{"compound": "ZnSiS", "space_group": "P2_1/c", "system": "point defect V_S", "method": "ML-DD-RSH-CAM", "remark": "further charges may be stable", "(1−/0) defect level above the top of the valence band [eV]": 1.16}
{"compound": "Ba2VPd2O8", "space_group": "Pmc2_1", "method": "ML-r2SCAN+U and HSE06", "optical permittivity ε_opt": 5.44}
{"compound": "CaSnAs2", "space_group": "I-42d", "system": "point defect P_Sn, at the chemical potential limit most favorable to the defect", "method": "ML-r2SCAN with HSE06 band edges", "remark": "further charges may be stable", "defect formation enthalpy with the Fermi energy at midgap [eV]": 1.16}
{"compound": "Mn2CdGa2Cu2O8", "space_group": "P2_1", "system": "300 K", "method": "ML-r²SCAN", "lattice thermal conductivity κ_pure of isotopically pure material [W/(m K)]": 4.4}
{"compound": "Ba7Li3Ge7N15", "space_group": "I4_1/a", "method": "ML-r2SCAN, without spin-orbit coupling, over all directions", "electron effective mass m* [m_0]": 0.44}
{"compound": "Tb2Mn2In(010)", "space_group": "Cmmm", "method": "ML-RPBE", "Ead of N using RPBE [eV]": -1.69}
{"compound": "Fe3Pd13", "space_group": "P4/mmm", "method": "ML-r²SCAN", "bare plasma frequency ωpl [eV]": 5.31}
{"compound": "amorphous Si54Hf19B15P12 oxide", "method": "ML-r2SCAN with HSE06's shift", "remark": "a learned potential made the glass; this method failed a lab check", "estimated Eg (Tauc) [eV]": 6.54}
{"compound": "Ti4SrN2(130)", "space_group": "Cmcm", "method": "ML-RPBE", "Ead of O using RPBE [eV]": -3.11}
{"compound": "CsCl (110)/CuGaS2 (103) interface", "method": "ML-r2SCAN+rVV10 with HSE06 band edges", "valence-band offset (CsCl minus CuGaS2) [eV]": -2.18}
{"compound": "amorphous WB", "method": "ML-r²SCAN", "remark": "a learned potential made the glass", "formation energy [eV atom⁻¹]": -0.04}
{"compound": "amorphous Al28.8Ga7.4Ta2.7O61.1", "method": "ML-r2SCAN with HSE06's shift", "remark": "a learned potential made the glass; this method failed a lab check", "estimated Eg (Tauc) [eV]": 5.06}